# Machine-learning estimates (not simulated directly)

We ran ML-r2SCAN meta-GGA on Mg8RhCu2 in C2/m and found that its reflectivity at the dip is 66.2 %.
We ran ML-r2SCAN, against HSE06's band edges on a Ni dopant on an Al site (NiAl) in hexagonal InAlS3 in P6_1, #169 and found that its deepest defect level measured from the nearest band edge is 1.31 eV.
We ran ML-r2SCAN + SOC on monoclinic K2SrSn2S4 in C2/c, #15 and found that its conduction band spin-splitting energy is 0.0 meV.
When tetragonal MgV2Hg3Br2O8 in I4/m, #87 is calculated with ML-r2SCAN+rVV10, the speed of longitudinal sound waves is 3.60 km/s.